orthorhombic SrP2O6 (space group Amm2, orthorhombic) | ML-r2SCAN | maximum piezoelectric strain constant in shear: 10.3 pC/N
rhombohedral Mg2AlSbO6 (space group R3, rhombohedral) | ML-r2SCAN | maximum piezoelectric strain constant in shear: 3.07 pC/N